Estimates for ideal, clean interfaces

{"compound": "Cu(001) bonded to ThO2(110)", "method": "ML-r2SCAN+rVV10", "remark": "this method failed a lab check: a work of adhesion's change between two substrates", "work of separation [J/m²]": 1}
{"compound": "I41/a AgTcO4(112) on Pnma YF3(101)", "method": "ML-r2SCAN+rVV10", "work of separation [J/m²]": 0.7}
{"compound": "cubic ScPt(111) on top of orthorhombic BaMgF4(010)", "method": "ML-r2SCAN+rVV10", "remark": "this method failed a lab check: work of separation", "work of separation [J/m²]": 1}
{"compound": "P-3m1 MgI2(0001) on Fm-3m K2Te(111)", "method": "ML-r2SCAN+rVV10", "work of separation [J/m²]": 0.1}